Machine-learning estimates, not calculations

ML-predicted r2SCAN+rVV10 run on Ti2AlN(0001) [P63/mmc]/Ir3Ge7(110) [Im-3m] interface finished: work of separation = 4.3 J/m²
ML-predicted r2SCAN+rVV10 run on CuMnAs(001) [P4/nmm]/FeS2(100) [Pa-3] interface (remark: this method failed a lab check: work of separation) finished: work of separation = 1.9 J/m²
ML-predicted r2SCAN+rVV10 run on YbIn(100) [Pm-3m]/ZnAs(001) [Pbca] interface (remark: this method failed a lab check: work of separation) finished: work of separation = 1.6 J/m²
ML-predicted r2SCAN+rVV10 run on Ba2NF(10-14) [R-3m]/Cu2ZnSnSe4(100) [I-4] interface finished: work of separation = 1.4 J/m²
ML-predicted r2SCAN+rVV10 run on TiSi2(111) [Fddd]/Cu(110) [Fm-3m] interface finished: work of separation = 2.9 J/m²
ML-predicted r2SCAN+rVV10 run on R-3m SrCN2(01-12) on Fddd InOF(100) finished: work of separation = 1.4 J/m²
ML-predicted r2SCAN+rVV10 run on P4/mmm FePt(101) on P63/mmc Hf2S(0001) finished: work of separation = 4.4 J/m²
ML-predicted r2SCAN+rVV10 run on P63/mmc ZrNi3(0001) on P-31m CaSb2O6(11-20) (remark: this method failed a lab check: work of separation) finished: work of separation = 3.2 J/m²
ML-predicted r2SCAN+rVV10 run on IrSi(101) [Pnma]/SrGa4(101) [I4/mmm] interface finished: work of separation = 2.1 J/m²
ML-predicted r2SCAN+rVV10 run on Pm-3m TmMg(110) on Fddd Sc2S3(001) (remark: this method failed a lab check: work of separation) finished: work of separation = 1.9 J/m²
ML-predicted r2SCAN+rVV10 run on Cu(110) [Fm-3m]/Si3Ge(112) [P-4m2] [diamond structure (110)] interface (remark: this method failed a lab check: work of separation) finished: work of separation = 2.8 J/m²
ML-predicted r2SCAN+rVV10 run on Pt2Ge(10-11) [P-62m]/Ti(0001) [P63/mmc] interface finished: work of separation = 4.8 J/m²